Machine-learning estimates, not calculations

cubic Ag(111)/hexagonal YGa2(10-11) interface / ML-r2SCAN+rVV10 / work of separation: 1.97 J/m²
hexagonal NiSb(10-10)/tetragonal BiOF(001) interface / ML-r2SCAN+rVV10 (remark: this method failed a lab check: work of separation) / work of separation: 0.25 J/m²
I4/m Ti5Se4(100) on Pm-3m PaIr3(110) / ML-r2SCAN+rVV10 / work of separation: 2.65 J/m²
orthorhombic YScO3(001)/cubic MnSe(100) interface / ML-r2SCAN+rVV10 / work of separation: 1.16 J/m²
tetragonal CoPt(001)/cubic Si(111) interface / ML-r2SCAN+rVV10 (remark: this method failed a lab check: work of separation) / work of separation: 4.73 J/m²
cubic Nb3Pt(111)/cubic K2SnCl6(111) interface / ML-r2SCAN+rVV10 (remark: this method failed a lab check: work of separation) / work of separation: 1.82 J/m²
rhombohedral RbLaO2(10-14)/cubic ZrO2(110) interface / ML-r2SCAN+rVV10 / work of separation: 1.59 J/m²
cubic PtSn2(111)/cubic ScRh3(111) interface / ML-r2SCAN+rVV10 / work of separation: 2.65 J/m²
orthorhombic ZrSi2(010)/hexagonal Li3N(11-20) interface / ML-r2SCAN+rVV10 (remark: this method failed a lab check: work of separation) / work of separation: 2.7 J/m²
cubic TiW(110) [bcc (110)]/cubic MgSc2S4(110) interface / ML-r2SCAN+rVV10 (remark: this method failed a lab check: work of separation) / work of separation: 2.06 J/m²
orthorhombic CaBr2(110)/cubic GaN(110) interface / ML-r2SCAN+rVV10 / work of separation: 0.46 J/m²
tetragonal CaWO4(101)/orthorhombic YCuS2(100) interface / ML-r2SCAN+rVV10 / work of separation: 0.68 J/m²
Pnma IrSi(101) on P4/mmm NbIr(101) / ML-r2SCAN+rVV10 / work of separation: 4.07 J/m²
hexagonal Zn(0001)/hexagonal NbN(10-11) interface / ML-r2SCAN+rVV10 / work of separation: 2.57 J/m²
orthorhombic YGe(111)/cubic Li2S(111) interface / ML-r2SCAN+rVV10 (remark: this method failed a lab check: work of separation) / work of separation: 0.62 J/m²
tetragonal MgSb2O6(001)/tetragonal Ca4Sb2O(001) interface / ML-r2SCAN+rVV10 / work of separation: 2.52 J/m²
hexagonal PtSn(10-10)/tetragonal Mo5Ge3(110) interface / ML-r2SCAN+rVV10 / work of separation: 2.42 J/m²
rhombohedral RbDyS2(0001)/rhombohedral InSe(0001) interface / ML-r2SCAN+rVV10 / work of separation: 0.25 J/m²
cubic Ni3Si(100)/tetragonal BaWO4(001) interface / ML-r2SCAN+rVV10 (remark: this method failed a lab check: work of separation) / work of separation: 1.08 J/m²
Pnma CaTiO3(010) on Cmc21 Bi2GeO5(100) / ML-r2SCAN+rVV10 / work of separation: 1.59 J/m²
cubic ZrN(100)/hexagonal Tb(0001) interface / ML-r2SCAN+rVV10 / work of separation: 2.21 J/m²
Nb2O5(111) (B-type pentoxide structure)/Sc(0001) interface / ML-r2SCAN+rVV10 (remark: this method failed a lab check: a work of adhesion's change between two substrates) / work of separation: 3.64 J/m²
rhombohedral HgIn(10-14)/tetragonal CuGaSe2(101) interface / ML-r2SCAN+rVV10 (remark: this method failed a lab check: work of separation) / work of separation: 0.94 J/m²
hexagonal Ti3Al(0001)/rhombohedral Al6Ge5(10-11) interface / ML-r2SCAN+rVV10 (remark: this method failed a lab check: work of separation) / work of separation: 3.01 J/m²